ML estimates for materials that may not exist

At the ML-r2SCAN+rVV10 with HSE06 band edges level, the InPS4(100)/BP(110) interface shows a valence offset (film less substrate) of -1.04 eV.

According to ML-r2SCAN+rVV10 with HSE06 band edges, the CuScS2(11-20)/Cu2CdSnS4(001) interface has a valence offset (film less substrate) of 0.23 eV.

At the ML-r2SCAN+rVV10 with HSE06 band edges level, Fm-3m CaF2(111) on I4/mmm Bi2O2Te(101) shows a valence offset (film less substrate) of -5.67 eV.

At the ML-r2SCAN+rVV10 with HSE06 band edges level, the RbTmS2(0001)/La2Hf2O7(110) interface (remark: 4f levels left out) shows a valence offset (film less substrate) of 2.87 eV.

According to ML-r2SCAN+rVV10 with HSE06 band edges, the AlAs(110)/InGa3N4(010) [wurtzite (11-20)] interface has a valence offset (film less substrate) of 0.84 eV.

At the ML-r2SCAN+rVV10 with HSE06 band edges level, the NaCl(100)/Sr3SiO5(100) interface shows a valence offset (film less substrate) of -2.24 eV.

At the ML-r2SCAN+rVV10 with HSE06 band edges level, the Cu3TaSe4(110)/NaAlF4(010) interface shows a valence offset (film less substrate) of 5.35 eV.

At the ML-r2SCAN+rVV10 with HSE06 band edges level, the AuBr(001)/SiO2(110) [I-42d] interface shows a valence offset (film less substrate) of 3.62 eV.